Estimates for ideal, clean interfaces

At the estimated r²SCAN+rVV10 level, R-3m RbLaS2(10-14) on P-31m BaSb2O6(11-20) shows a work of separation of 0.74 J/m².
At the estimated r²SCAN+rVV10 level, Fm-3m Al(100) on I23 Bi12GeO20(100) (remark: this method failed a lab check: work of separation) shows a work of separation of 1.57 J/m².
According to estimated r²SCAN+rVV10, Fm-3m Al(100) on P63/mmc WS2(0001) (remark: this method failed a lab check: work of separation) has a work of separation of 0.39 J/m².
According to estimated r²SCAN+rVV10, P212121 BaGeO3(001) on I41/amd ScPO4(110) has a work of separation of 0.81 J/m².
According to estimated r²SCAN+rVV10, Imm2 Cu2SnTe3(101) on I4/mmm Gd2BiO2(001) has a work of separation of 1.6 J/m².
According to estimated r²SCAN+rVV10, P6/mmm BaAg5(0001) on Fm-3m RbBr(100) (remark: this method failed a lab check: work of separation) has a work of separation of 0.41 J/m².
At the estimated r²SCAN+rVV10 level, P-3m1 TiTe2(0001) on Cmcm SnSe(111) (remark: this method failed a lab check: work of separation) shows a work of separation of 0.29 J/m².
According to estimated r²SCAN+rVV10, I4/mcm TlInSe2(100) on F-43m GaAs(111)A has a work of separation of 0.47 J/m².
At the estimated r²SCAN+rVV10 level, P63/mmc InSe(0001) on P63mc CuI(10-10) shows a work of separation of 0.29 J/m².
At the estimated r²SCAN+rVV10 level, I-42d ZnSnAs2(110) on I4/mmm SnF4(001) shows a work of separation of 0.34 J/m².
At the estimated r²SCAN+rVV10 level, C2/c Bi2Ti4O11(20-1) on R-3m YOF(0001) shows a work of separation of 0.47 J/m².
According to estimated r²SCAN+rVV10, P63/mmc Ho(10-11) on P63/mmc Sm(0001) has a work of separation of 2.28 J/m².
According to estimated r²SCAN+rVV10, HfN(001) (rock salt type) with a CoAl(110) overlayer (remark: this method has passed no lab check, and failed one on pairs that react) has a work of separation of 3.13 J/m².
According to estimated r²SCAN+rVV10, Pm-3m NiAl(110) on Pm-3m LaSn3(110) has a work of separation of 1.7 J/m².
At the estimated r²SCAN+rVV10 level, I-4 Cu2ZnGeTe4(001) on I-42d CaGeN2(001) shows a work of separation of 1.26 J/m².
According to estimated r²SCAN+rVV10, R-3m PdCoO2(01-15) on Pm-3m HfRu(110) has a work of separation of 3.78 J/m².